# Learned estimates of DFT results for real and hypothetical materials (not calculations)

ML-r2SCAN+rVV10 run on monoclinic HfGaSe3 [No. 12] finished: single-crystal elastic constant C11 = 68 GPa
ML-r2SCAN+rVV10 shifted to the HSE06 gap run on trigonal Bi4SrBa8As2 [No. 164] finished: optical absorption edge at 10 μm⁻¹ (direct transitions only) = 1.62 eV
ML-r2SCAN+rVV10 run on triclinic C20H25NO4 [No. 1] finished: energy spacing of the two uppermost valence bands = 0.201 eV
ML-r2SCAN+U run on trigonal ScYTeO6 [No. 163] finished: c-axis hole effective mass = 3.7 m0
ML-r2SCAN+rVV10 and r2SCAN run on cubic ScGa7Sb8 [No. 216] finished: largest shear piezoelectric strain coefficient = 5.5 pC/N
ML-r2SCAN+U run on Fe2GeO5 [P-1], (011) surface finished: estimated surface band gap = 1.40 eV
ML-DFT (r2SCAN) run on (010) orthorhombic RbCO surface [No. 59] finished: estimated surface band gap = 2.41 eV
ML-r2SCAN+rVV10 run on monoclinic Lu2CdTe2 [No. 8] finished: crystallographic density Dx = 8.38 g/cm^3
ML-DFT (r2SCAN) run on orthorhombic Nb4TiBaO13 [No. 63] finished: frequency of the most intense IR-active phonon = 273 cm⁻¹
ML-DFT (r2SCAN) run on tetragonal Zn3In4Ba2Ge [No. 115] finished: largest principal value of ωp = 4.57 eV
ML-HSE06 + SOC run on Si1−xSnx (x = 0.03125)/Si1−xGex (x = 0.90625) heterojunction, (110) orientation, at the in-plane lattice constant of Si finished: estimated energy gap of Si0.96875Sn0.03125 = 0.95 eV
ML-DFT (r2SCAN) run on tetragonal Cr2NiGa [No. 139] finished: reflectance at 650 nm = 52.1 %
ML-DFT (r2SCAN) run on trigonal W2Pd2MgSc [No. 164] finished: mean imaginary dielectric constant ε₂ due to interband transitions at wavelengths of 800 to 2500 nm = 37.7
ML-DFT (r2SCAN) run on Hf(CO3)2 [P4/m] finished: polaron binding energy for electrons = 239 meV
ML-DFT (r2SCAN) run on CeCr2B6 [Immm] finished: single-crystal elastic constant C11 = 500 GPa
ML-DFT (r2SCAN) run on TiBe3ZnN4 [Cc], neutral N vacancy finished: total magnetic moment difference (cell with one vacancy minus perfect cell) = 0.997 μ_B
ML-DFT (r2SCAN) run on orthorhombic C13H8I2O [No. 37] finished: magnetic moment = 0.000 μB per atom
ML-r2SCAN + SOC run on tetragonal RhSnVSe2O12 [No. 84] finished: spin-splitting parameter α of the valence band = 0.0000 eV Å
ML-DFT (r2SCAN) run on hexagonal AgBa [No. 194] finished: atomic volume = 39.4 A^3/atom
ML-DFT (r2SCAN) run on cubic RuCoScSi [No. 216] finished: volume-normalised absorption cross-section of a small spherical particle in water over 700–1350 nm = 3.50 μm²/μm³
ML-hybrid DFT (HSE06) run on cubic TlNaK2F6 [No. 225] finished: refractive index anisotropy (Δn) = 0.000
ML-DFT (r2SCAN) run on orthorhombic In3Zr4Al4 [No. 71] finished: crystallographic density Dx = 6.12 g/cm^3
ML-DFT (r2SCAN) run on PaSc3 [P-6m2] finished: volume-normalised absorption cross-section of a small spherical particle in water over 700–1350 nm = 4.23 μm²/μm³
ML-DFT (r2SCAN) run on monoclinic BiAuY [No. 12] finished: interband contribution to ε2 at 3 eV = 15.8